Properties predicted by machine learning for materials that may not exist

formula & symmetry & case & functional & γ_surf [J/m²] \\
\hline
NiSeO4 & Cmcm, No. 63 & (021) facet & ML-r²SCAN+U & 0.67 \\
Nb6Ti3PtIn2 & P4_2/mmc, No. 131 & (201) facet & ML-DFT-r2SCAN & 2.09 \\
Sc7ZrSe20 & Cm, No. 8 & (001) facet & ML-r²SCAN+rVV10 & 0.20 \\
HfMg3Al4Zn3Ag9 & Cm, No. 8 & (100) facet & ML-DFT-r2SCAN & 0.97 \\